Surrogate-model predictions for known or invented materials (not calculations).

- CsK3As2O5 (P1), at 300 K: ML-r2SCAN+rVV10 isotopically pure lattice thermal conductivity 0.69 W/(m K)
- orthorhombic Cu₃Zn (010) surface (No. 59): an ML model of the study of adsorption in HSE06+D4 (starting from r2SCAN's structures) adsorption energy of H by HSE06+D4 -0.31 eV
- monoclinic AuTaF₈ (No. 11): ML-r2SCAN and r2SCAN+rVV10 electronic permittivity 2.61
- orthorhombic Sc₃In₃Se₄S₂ (010) surface (No. 63): ML-r2SCAN+rVV10 surface energy 0.28 J/m²
- cubic KNaCaSn (No. 216): ML-r2SCAN formation energy -0.37 eV per atom
- tetragonal Ba₂Zn₇Ga (No. 115): ML-r2SCAN estimated band gap 0.00 eV
- orthorhombic Ti₄NiGa₃ (102) surface (No. 69): ML-r2SCAN surface energy 1.83 J/m²
- amorphous 49.5Y₂O₃·41Ta₂O₅·9.5HfO₂: ML-r2SCAN+rVV10 (remark: a learned potential made the glass) density 6.92 g/cm³
- orthorhombic Y₂SeS₂ (No. 62): ML-HSE06 estimated band gap 1.21 eV
- orthorhombic CsPrSnSe₃ (010) surface (No. 56): ML-r2SCAN+rVV10 surface energy 0.29 J/m²
- K3Mo2(PO4)3 (C2/c): ML-HSE06 estimated band gap 3.06 eV
- tetragonal LaYSi (No. 129): ML-r2SCAN resistivity at 300 K 109 μΩ cm